Crystal  Space group  Functional  Static dielectric constant
TiMn(CO3)2  R-3  ML-r²SCAN+U, with HSE06's ε∞  13.6
orthorhombic SrLaAgSeS2  Cmcm, orthorhombic  ML-r2SCAN meta-GGA  15.2
Hf2N2S  P-3m1  ML-r2SCAN meta-GGA  22.0
monoclinic La3ThO6I  C2/m, monoclinic  ML-r²SCANh  17.4
orthorhombic Ba8Ag2Mg2Ga2OsTa2W3O30  Immm, orthorhombic  ML-r²SCAN+U  35.4
monoclinic lanthanum copper oxide La8Cu7O19  C2/c, monoclinic  ML-HSE06 hybrid DFT  22.3
orthorhombic yttrium magnesium titanium nitride YMgTiN3  Pnma, orthorhombic  ML-r2SCAN meta-GGA  25.9
monoclinic MgAuSe2Cl  P21/m, monoclinic  ML-HSE06+D3  10.9
triclinic Ba2RaZnHg2Te2S4  P-1, triclinic  ML-r²SCAN and r²SCAN+rVV10  15.2
triclinic Ba6Mo4O10·4H2O  P-1, triclinic  ML-r2SCAN meta-GGA  13.2
tetragonal H4IrO4  I4/m, tetragonal  ML-r²SCAN, with HSE06's ε∞  6.8
Sm2Ni(SO4)2(TeO3)2  P-1  ML-r²SCAN+U and HSE06  9.0
monoclinic Fr3Cd3Sb2As  P21, monoclinic  ML-r²SCAN+rVV10  15.6
Ca4V2O9  I4/m  ML-r2SCAN meta-GGA  15.6
monoclinic Sr2HgO2Cl2  C2/m, monoclinic  ML-HSEsol  9.1
rhombohedral cerium zirconium sulfide CeZr3S8  R-3m, rhombohedral  ML-r²SCAN and r²SCAN+rVV10  29.0
tetragonal silver cadmium aluminum selenide AgCd2AlSe4  I-42m, tetragonal  ML-r²SCAN and r²SCAN+rVV10  9.2
tetragonal magnesium strontium zinc sulfide MgSrZn2S4  I-42m, tetragonal  ML-r2SCAN meta-GGA  10.6
tetragonal AgIn3Sb2Te2  P-4m2, tetragonal  ML-HSEsol  13.8
MgB50C2  P222  ML-r2SCAN meta-GGA  11.8
monoclinic potassium magnesium selenide K2Mg3Se4  Cm, monoclinic  ML-r²SCAN+rVV10  8.6
Rb3NdSb2O6  P-3m1  ML-r2SCAN meta-GGA  9.4
orthorhombic HfCO7  P212121, orthorhombic  ML-r2SCAN meta-GGA  7.8
orthorhombic Zr3CCl8  Fmmm, orthorhombic  ML-r2SCAN meta-GGA  7.8